# Machine-learning estimates for known or invented materials

Task: estimate the ML-r2SCAN+rVV10 result for a neutral Sn vacancy in Cs2SnBr6 (Fm-3m) (Sn-rich).
Answer: E<sub>f</sub> 6.27 eV

Task: estimate the ML-r²SCAN result for a neutral nitrogen vacancy in Mo<sub>7</sub>TiGe<sub>13</sub>N<sub>28</sub> (P312) (N-rich).
Answer: E<sub>f</sub> 2.04 eV

Task: estimate the ML-r²SCAN result for a neutral barium vacancy in Ti<sub>3</sub>HfBaO<sub>9</sub> (P2<sub>1</sub>/m) (Ba-rich).
Answer: E<sub>f</sub> 10.38 eV

Task: estimate the ML-r²SCAN result for a neutral palladium vacancy in PdCa<sub>5</sub> (Pmma) (Pd-rich).
Answer: E<sub>f</sub> 1.90 eV

Q: What does ML-r2SCAN+rVV10 give for a neutral silver vacancy in GaAgS<sub>2</sub> (I-42d) (Ag-rich)?
A: The E<sub>f</sub> is 1.01 eV.

Task: estimate the ML-r²SCAN result for a neutral indium vacancy in In<sub>9</sub>B (P-1) (In-rich).
Answer: E<sub>f</sub> 0.32 eV

Task: estimate the ML-r2SCAN+rVV10 result for a neutral S vacancy in Li2Mo3S4 (R-3) (S-rich).
Answer: E<sub>f</sub> 3.79 eV

Task: estimate the ML-r²SCAN result for a neutral nitrogen vacancy in Ti<sub>6</sub>N<sub>5</sub> (C2/m) (N-rich).
Answer: E<sub>f</sub> 3.52 eV

Task: estimate the ML-r²SCAN result for a neutral fluorine vacancy in RhZnNaF<sub>6</sub> (P-31c) (F-rich).
Answer: E<sub>f</sub> 4.14 eV

Q: What does ML-PBEsol give for a neutral Zr vacancy in Zr5P3 (I4/mcm) (Zr-rich)?
A: The E<sub>f</sub> is 1.95 eV.

Task: estimate the ML-r2SCAN+rVV10 result for a neutral O vacancy in Ca2B2O5 (Ima2) (O-rich).
Answer: E<sub>f</sub> 6.24 eV

Task: estimate the ML-HSE06 result for a neutral oxygen vacancy in Tl<sub>2</sub>TeGe<sub>3</sub>O<sub>9</sub> (P6<sub>3</sub>/m) (O-rich).
Answer: E<sub>f</sub> 2.52 eV

Q: What does ML-r2SCAN+rVV10 give for a neutral niobium vacancy in ordered NbGa<sub>0.5</sub>Al<sub>0.5</sub> (P2<sub>1</sub>/m) (Nb-rich)?
A: The E<sub>f</sub> is 2.81 eV.

Q: What does ML-r²SCAN give for a neutral arsenic vacancy in ordered GaAs<sub>0.75</sub>P<sub>0.25</sub> (R-3m) (As-rich)?
A: The E<sub>f</sub> is 3.09 eV.

Task: estimate the ML-r²SCAN result for a neutral molybdenum vacancy in MoSnO<sub>4</sub> (C2/m) (Mo-rich).
Answer: E<sub>f</sub> 5.02 eV

Q: What does ML-r²SCAN give for a neutral tin vacancy in Sn<sub>3</sub>Sr (Pm-3m) (Sn-rich)?
A: The E<sub>f</sub> is 0.59 eV.